Machine-learning estimates, not calculations

| compound | symmetry | system | functional | remark | result |
|---|---|---|---|---|---|
| monoclinic Ga2O3 | - | Hf on Ga's site next to P on Ga's site | ML-estimated HSE06 | - | binding energy for Hf_Ga(+1) + P_Ga(+2) → Hf_Ga–P_Ga(+3) -0.54 eV |
| HfO2 | Pca21 | W_Hf-V_Hf pair | ML-estimated HSE06 | shallow levels aren't counted | +2/+1 level relative to the VBM 0.96 eV |